Values estimated by a neural network for materials that may not exist (not first-principles results)

formula, symmetry, case, method, lattice thermal diffusivity (D_lat) [mm²/s]
SnAs2Se3O3, P3c1, at 300 K, ML-r2SCAN+rVV10, 0.98
Sm3NiAlS7, P63, at 300 K, ML-r2SCAN meta-GGA, 1.02
Sr2MnWO6, Pm, at 300 K, ML-r2SCAN+U, 1.00
BeGa2Te2, Cm, at 300 K, ML-r2SCAN+rVV10, 8.1
Y2Ag2SeO3, Cm, at 300 K, ML-r2SCAN meta-GGA, 0.89
MgSiAsP, I212121, at 300 K, ML-r2SCAN meta-GGA, 10.9
CrNb2O8, C2/c, at 300 K, ML-r2SCAN meta-GGA, 1.55
Cs3TiCr2Ni2O9, Cm, at 300 K, ML-r2SCAN+U, 1.21
YFeMo2O8, P-1, at 300 K, ML-r2SCAN+U, 0.96
AgCrP2S6 (silver chromium thiophosphate), P2/c, at 300 K, ML-r2SCAN+rVV10, 0.78
ZnSO3, Pbca, at 300 K, ML-r2SCAN meta-GGA, 0.81
BaCa2BiSb, P3m1, at 300 K, ML-r2SCAN+rVV10, 2.50
YOI, Pmmn, at 300 K, ML-r2SCAN+rVV10, 3.16
K3Si6BiB2P10, Cm, at 300 K, ML-r2SCAN+rVV10, 1.35
NaAcSe2, P63/mmc, at 300 K, ML-r2SCAN+rVV10, 1.55
K2Na3TlCl6, C2/m, at 300 K, ML-r2SCAN+rVV10, 0.52
Ba3Fe3VSi2O14, P321, at 300 K, ML-r2SCAN+U, 0.86
Si3As4, P-43m, at 300 K, ML-r2SCAN meta-GGA, 12.2
Sr3NdF9, P4mm, at 300 K, ML-r2SCAN meta-GGA, 1.03
La3AlPo6, Cmc21, at 300 K, ML-r2SCAN meta-GGA, 1.07
RbBiF4, Pnma, at 300 K, ML-r2SCAN meta-GGA, 0.46
FrCsIn2H12Ir2, F-43m, at 300 K, ML-r2SCAN meta-GGA, 0.85
Na2BeO2 (sodium beryllate), Fmmm, at 300 K, ML-r2SCAN+U, 1.56
Sn3As2Se17S3, Cc, at 300 K, ML-r2SCAN+rVV10, 0.385
Na2GaAlSe4, I-42m, at 300 K, ML-r2SCAN meta-GGA, 0.76
Zn3Te2S, Cc, at 300 K, ML-r2SCAN meta-GGA, 6.7
Na4Mn3F10, P-1, at 300 K, ML-r2SCAN+U, 0.56
BaGe2Se5S, Pbcm, at 300 K, ML-r2SCAN+rVV10, 0.68
SrCaS2, Pm, at 300 K, ML-r2SCAN+rVV10, 4.8
Co3VSe2S2, Cmm2, at 300 K, ML-r2SCAN meta-GGA, 3.58
K8CoO6, P63cm, at 300 K, ML-r2SCAN+U, 0.79
Sb4TeS5, Pmc21, at 300 K, ML-r2SCAN meta-GGA, 0.69